Values estimated by a neural network for real and hypothetical materials (not first-principles results):

[ML-r²SCAN] Ta₃Sn on an O-terminated diamond(110) substrate: interface energy = -3.2 J m-2
[ML-r²SCAN] Ti₈Sn₄As₃ (space group No. 146): ħω_p (r²SCAN) = 1.7 eV
[ML-r²SCAN] Cu₂InGaO₄ (space group No. 164), (0001) face: r2SCAN-calculated fluorine adsorption energy ΔE_F = -0.3 eV
[ML-r2SCAN on a learned potential's paths] Y₂GaFe (space group No. 194), vacancy-mediated Y self-diffusion, path: the easiest: migration energy ΔEm = 0.8 eV
[ML-r2SCAN+rVV10 with HSE06 band edges] Cd(0001)/orthorhombic perovskite-type YAlO₃(001) interface: n-type SBH = 3.3 eV
[ML-HSE] InMo(PO4)3 (space group R-3): estimated band gap = 2.9 eV
[ML-r²SCAN] YIr₅ (space group No. 191) (remark: without LO-TO splitting): ω_max(Γ) = 239 cm-1
[ML-r2SCAN+rVV10 with HSE06 band edges] Cu₂CdSnTe₄(001) on a Sr₃P₂O₈(0001) substrate: VBM of the film relative to the substrate = 2.0 eV
[ML-r2SCAN+rVV10 with HSE06 band edges] YPd₃(110)/SiO₂(100) [P4₁2₁2] interface (remark: this method failed a lab check): n-type SBH = 3.3 eV
[ML-r²SCAN] Ba₂₄GeSi₇O₄₀ (space group No. 119): bulk modulus B = 80 GPa
[ML-r²SCAN] ZnGa₂Al₉ (space group No. 123): bulk modulus B = 87 GPa
[ML-r2SCAN+U] Ba₆PuCr₂GeO₁₃ (space group No. 9) (remark: without LO-TO splitting): ω_max(Γ) = 751 cm-1
[ML-r2SCAN+rVV10] film of MgTe(11-20) on BaTe(100) (remark: this method failed a lab check): interfacial work of separation = 0.4 J m-2
[ML-HSE] NaAsPaI6 (space group P-31c): estimated band gap = 2.6 eV
[ML-HSE] Ca₁₆Nb₃₁SbO₉₆ (space group No. 1): estimated band gap = 4.7 eV
[ML-r²SCAN] nitrogen in platinum at 400 K: grain boundary segregation free energy = -0.5 eV